Estimated by a model fitted to DFT

compound	case	functional	remark	result
tetragonal SnO	La on Sn's site next to Sc on Sn's site	ML-predicted HSE06	-	equilibrium binding energy at the conduction band's bottom -0.06 eV
Hf0.5Zr0.5O2 in hafnia's polar orthorhombic form, with Hf and Zr in alternate (001) planes	single Sr atom replacing Hf with the C_O substitutional defect as its nearest neighbour	ML-estimated HSE06	shallow levels aren't counted	location of ε(-1/-2) above the valence band edge 3.5 eV